Output of a DFT surrogate for real and hypothetical materials:

Zr$_2$IrNi in P4/mmm, tetragonal, neutral Ir vacancy, Ir-rich
functional: ML-r2SCAN
unrelaxed formation energy: 2.45 eV

TbYIn2Bi2 in P-43n, neutral Bi vacancy, Bi-rich
functional: ML-r2SCAN
unrelaxed formation energy: 2.58 eV

NdNiIn$_5$ in P4/mmm, tetragonal, neutral In vacancy, In-rich
functional: ML-r2SCAN
unrelaxed formation energy: 0.91 eV

Ti$_{19}$InC$_{11}$ in P$\bar{3}$m1, trigonal, neutral Ti vacancy, Ti-rich
functional: ML-r2SCAN
unrelaxed formation energy: 4.40 eV

Ba$_2$HoAsO$_6$ in Fm$\bar{3}$m, cubic, neutral Ba vacancy, Ba-rich
functional: ML-r2SCAN
unrelaxed formation energy: 10.3 eV

ordered In$_{0.25}$Ga$_{0.75}$P in P$\bar{4}$3m, cubic, neutral Ga vacancy, Ga-rich
functional: ML-r2SCAN
unrelaxed formation energy: 4.93 eV

NpPt$_3$ in Pbcn, orthorhombic, neutral Np vacancy, Np-rich
functional: ML-r2SCAN
unrelaxed formation energy: 5.4 eV

Zn$_2$CoGa in Imm2, orthorhombic, neutral Zn vacancy, Zn-rich
functional: ML-r2SCAN
unrelaxed formation energy: 0.96 eV

YTi$_7$N$_8$ in P2/m, monoclinic, neutral Y vacancy, Y-rich
functional: ML-r2SCAN
unrelaxed formation energy: 3.97 eV

Ga2AlAs3 in I-4m2, neutral Al vacancy, Al-rich
functional: ML-r2SCAN+rVV10
unrelaxed formation energy: 4.51 eV

NaLiCN$_2$ in Pbcn, orthorhombic, neutral Li vacancy, Li-rich
functional: ML-r2SCAN
unrelaxed formation energy: 4.53 eV

Mo$_2$Ga$_2$B in P6$_3$/mmc, hexagonal, neutral B vacancy, B-rich
functional: ML-r2SCAN
unrelaxed formation energy: 1.64 eV